Estimates, from a fitted model

# ML-estimated formation enthalpy [eV per atom]
LiGaF4: -3.07
NH4Lu(SeO4)2 [P321, #150]: -1.33
TmRhO3: -2.52
AlSn3Cl9: -1.31
Lu2OTe2: -2.28
LiHgI3: -0.75
Cd0.59Zn0.41Te: -0.53
Zn0.87Cd0.13S: -1.01
SnTi2O6: -2.82
NaAs0.2I0.8: -1.17
HClO4: -0.26
CeGe2O6: -2.52
SeF4 (selenium tetrafluoride): -1.68
Dy3Al: -0.29
CoBrO4: -0.43
MgK2S2: -1.54